Estimated by a model fitted to DFT

When TaRu(111) on top of TiGe2(111) is calculated with ML-predicted r2SCAN+rVV10, the work of interfacial separation is 3.86 J/m². When Cr3C(001) on top of Cr2AlC(0001) is calculated with ML-predicted r2SCAN+rVV10, the work of interfacial separation is 6.02 J/m². We ran ML-predicted r2SCAN+rVV10 on P-3m1 Ta2C(10-10) on Pm-3m CsBr(110) (remark: this method failed a lab check: work of separation) and found that its work of interfacial separation is 0.77 J/m². When HfB2(0001) on top of W2B(211) is calculated with ML-predicted r2SCAN+rVV10, the work of interfacial separation is 6.04 J/m². When Sr3SiO(010) on top of GeAsSe(001) is calculated with ML-predicted r2SCAN+rVV10, the work of interfacial separation is 0.75 J/m². When Al(111) on top of InF3(11-20) is calculated with ML-predicted r2SCAN+rVV10 (remark: this method failed a lab check: work of separation), the work of interfacial separation is 1.46 J/m². We ran ML-predicted r2SCAN+rVV10 on cubic NbN(100) on top of MnAl(001) and found that its work of interfacial separation is 2.86 J/m². We ran ML-predicted r2SCAN+rVV10 on LuS(100) on top of La2BiO2(101) and found that its work of interfacial separation is 1.49 J/m². When P-6m2 WN(10-10) on P-62m TaN(11-20) is calculated with ML-predicted r2SCAN+rVV10, the work of interfacial separation is 2.93 J/m². We ran ML-predicted r2SCAN+rVV10 on the Ce(111)/NbO(110) (niobium monoxide type) interface (remark: this method has passed no lab check, and failed one on pairs that react) and found that its work of separation (WoS) is 3.15 J/m². We ran ML-predicted r2SCAN+rVV10 on Mg(0001) on top of Hf3Al3C5(0001) and found that its work of interfacial separation is 1.77 J/m². When P4/nmm LaCuOS(001) on F-43m GaAs(100) is calculated with ML-predicted r2SCAN+rVV10, the work of interfacial separation is 1.57 J/m². When P4/mmm FePd(001) on P63/mmc Dy(0001) is calculated with ML-predicted r2SCAN+rVV10, the work of interfacial separation is 3.61 J/m². When Pnma CaTiO3(001) on P-4m2 Ga2AsP(112) [zincblende (110)] is calculated with ML-predicted r2SCAN+rVV10, the work of interfacial separation is 1.28 J/m². When MoP(0001) on top of Ti(10-10) is calculated with ML-predicted r2SCAN+rVV10, the work of interfacial separation is 5.2 J/m². When ZrSi2(001) on top of CuS(0001) is calculated with ML-predicted r2SCAN+rVV10, the work of interfacial separation is 1.83 J/m². When ZrNi3(10-10) on top of Ag2BaGeS4(100) is calculated with ML-predicted r2SCAN+rVV10 (remark: this method failed a lab check: work of separation), the work of interfacial separation is 1.98 J/m². When Im-3m K(111) on P63/mmc Tm(0001) is calculated with ML-predicted r2SCAN+rVV10, the work of interfacial separation is 0.75 J/m². When Ni3Se2(10-11) on top of Ge(110) is calculated with ML-predicted r2SCAN+rVV10 (remark: this method failed a lab check: work of separation), the work of interfacial separation is 1.17 J/m². When Pnma PtGe(001) on Pnma Cr3C2(001) is calculated with ML-predicted r2SCAN+rVV10, the work of interfacial separation is 3.04 J/m². We ran ML-predicted r2SCAN+rVV10 on CaO(100) on top of CaSO4(010) and found that its work of interfacial separation is 0.49 J/m². When SnO2(100) on top of CaF2(110) is calculated with ML-predicted r2SCAN+rVV10, the work of interfacial separation is 0.96 J/m². We ran ML-predicted r2SCAN+rVV10 on Cd(10-11) on top of WB(001) and found that its work of interfacial separation is 2.21 J/m². We ran ML-predicted r2SCAN+rVV10 on NbSi2(10-10) on top of Rh(110) and found that its work of interfacial separation is 5.88 J/m². When Cu(110) on top of Y6WO12(10-11) is calculated with ML-predicted r2SCAN+rVV10 (remark: this method failed a lab check: work of separation), the work of interfacial separation is 1.28 J/m². We ran ML-predicted r2SCAN+rVV10 on the TiAl(101)/MgWO4(−111) (wolframite type) interface (remark: this method failed a lab check: a work of adhesion's change between two substrates) and found that its work of separation (WoS) is 1.61 J/m². We ran ML-predicted r2SCAN+rVV10 on monoclinic Al2O3(100) on top of tetragonal PbTiO3(100) and found that its work of interfacial separation is 1.95 J/m². When NbTe4(110) on top of Nb(110) is calculated with ML-predicted r2SCAN+rVV10, the work of interfacial separation is 2.39 J/m². When W2C(010) on top of TlBiTe2(0001) is calculated with ML-predicted r2SCAN+rVV10 (remark: this method failed a lab check: work of separation), the work of interfacial separation is 1.42 J/m². We ran ML-predicted r2SCAN+rVV10 on Pd20Te7(11-20) on top of La2GeI2(0001) (remark: this method failed a lab check: work of separation) and found that its work of interfacial separation is 0.45 J/m². When Pm-3m MgAg(100) on P42/n Nb3Si(100) is calculated with ML-predicted r2SCAN+rVV10, the work of interfacial separation is 2.43 J/m². When P-62m Pd2Si(10-10) on P21/m Nb2Se3(10-1) is calculated with ML-predicted r2SCAN+rVV10, the work of interfacial separation is 1.12 J/m².